Surrogate-model predictions

We ran ML-r²SCAN on Crᵢ diffusion in diamond-cubic C (2+ charge state) and found that its migration barrier is 2.47 eV. We ran ML-estimated r²SCAN on Coᵢ diffusion in orthorhombic N₂OSi₂ (1- charge state) and found that its migration barrier is 0.62 eV. When Clᵢ diffusion in bulk 2H-S₂W (1+ charge state) is calculated with ML-r²SCAN, the migration barrier is 0.9 eV. We ran estimated HSE06 on Geᵢ diffusion in orthorhombic F₃Y (2+ charge state) and found that its migration barrier is 1.45 eV. When W migration by the vacancy mechanism in NiSi in Pnma (orthorhombic, on Si's site, paired with a vacancy of Si) is calculated with estimated r²SCAN, the migration barrier is 1.91 eV. We ran ML-predicted r²SCAN on Pᵢ diffusion in wurtzite BeO (1- charge state) and found that its migration barrier is 1.29 eV. When W migration by the interstitial mechanism in SiC in F-43m (3C, charge +3) is calculated with ML-predicted r²SCAN, the migration barrier is 2.27 eV. We ran estimated HSE06 on Agᵢ diffusion in wurtzite AlN (neutral charge state) and found that its migration barrier is 0.46 eV. We ran ML-estimated HSE06 on Cᵢ diffusion in bixbyite In₂O₃ (neutral charge state) and found that its migration barrier is 2.03 eV. When Tiᵢ diffusion in bulk 2H-Se₂W (1+ charge state) is calculated with ML-r²SCAN, the migration barrier is 1.65 eV. When Teᵢ diffusion in monoclinic HfO₂ (4+ charge state) is calculated with ML-predicted HSE06, the migration barrier is 2.79 eV. We ran estimated r²SCAN on oxygen-vacancy-assisted migration of oxygen-site arsenic in bixbyite O₃Y₂ (1+ charge state) and found that its migration barrier is 2.21 eV. When molybdenum-vacancy-assisted migration of molybdenum-site fluorine in bcc Mo is calculated with ML-estimated r²SCAN, the migration barrier is 1.25 eV. We ran ML-estimated r²SCAN on Caᵢ diffusion in rutile GeO₂ (2+ charge state) and found that its migration barrier is 0.43 eV. We ran ML-estimated r²SCAN on niobium-vacancy-assisted migration of niobium-site tin in bcc Nb and found that its migration barrier is 1.08 eV. When P migration by the interstitial mechanism in CdTe in F-43m (zinc-blende, charge 0) is calculated with ML-HSE06, the migration barrier is 0.67 eV. When Mnᵢ diffusion in zincblende SeZn (3+ charge state) is calculated with estimated HSE06, the migration barrier is 0.89 eV. We ran surrogate HSE06 on Alᵢ diffusion in zincblende InP (3+ charge state) and found that its migration barrier is 1.51 eV. We ran ML-HSE06 on Sb migration by the vacancy mechanism in ZrO2 in P21/c (monoclinic, on Zr's site, paired with a vacancy of Zr, charge -3) and found that its migration barrier is 2.78 eV. When gold-vacancy-assisted migration of gold-site silver in fcc Au is calculated with ML-estimated r²SCAN, the migration barrier is 0.98 eV. We ran ML-r²SCAN on Pd migration by the interstitial mechanism in CaF2 in Fm-3m (fluorite-type, charge +2) and found that its migration barrier is 2.06 eV. We ran surrogate r²SCAN on Sbᵢ diffusion in zincblende TeZn (1+ charge state) and found that its migration barrier is 0.6 eV. When Cu migration by the interstitial mechanism in ZnO in P63mc (wurtzite, charge +2) is calculated with ML-HSE06, the migration barrier is 0.58 eV. When Zrᵢ diffusion in β-N₄Si₃ (4+ charge state) is calculated with surrogate r²SCAN, the migration barrier is 0.76 eV. When Mnᵢ diffusion in corundum Al₂O₃ (2+ charge state) is calculated with surrogate r²SCAN, the migration barrier is 3.42 eV. We ran estimated r²SCAN on Sn migration by the vacancy mechanism in NiSi2 in Fm-3m (fluorite-type, on Si's site, paired with a vacancy of Si) and found that its migration barrier is 1.83 eV. When Teᵢ diffusion in ordered crystalline GaInO₄Zn (neutral charge state) is calculated with ML-r²SCAN, the migration barrier is 0.62 eV. When Ta migration by the vacancy mechanism in Ga2O3 in C2/m (β-phase, on Ga's site, paired with a vacancy of Ga, charge -2) is calculated with ML-r²SCAN, the migration barrier is 2.45 eV. When Ruᵢ diffusion in garnet Al₅O₁₂Y₃ (neutral charge state) is calculated with ML-predicted r²SCAN, the migration barrier is 0.99 eV. When Moᵢ diffusion in rutile O₂Sn (2+ charge state) is calculated with estimated r²SCAN, the migration barrier is 1.32 eV. When Hfᵢ diffusion in cuprite Cu₂O (2+ charge state) is calculated with surrogate HSE06, the migration barrier is 0.94 eV. When Mg migration by the vacancy mechanism in TaN in P-6m2 (WC-type, on N's site, paired with a vacancy of N) is calculated with surrogate r²SCAN, the migration barrier is 4.69 eV.